Output of a DFT surrogate.

## MgB9N (P31, No. 144)
ML-DFT-r2SCAN results
hole mass (in the ab plane): 1.31 m_e

## Ni3(AsF6)F6 (Im-3m)
ML-DFT-r2SCAN results
mean sound speed: 3.55 km/s

## Ti2ReGa5 (P4/mmm)
ML-DFT-r2SCAN results
reflectance (650 nm): 52.2 %

## CsTlSnF6 (P42nm, No. 102)
ML-r2SCAN+SOC results
r2SCAN gap with the coupling: 4.59 eV